Surrogate-model predictions

| Compound | Functional | Remark | Ideal work of separation (W_sep) [J/m^2] |
|---|---|---|---|
| Fd-3m YPt2(110) on P2/c InTaO4(110) | ML-predicted r2SCAN+rVV10 | this method failed a lab check: work of separation | 2.75 |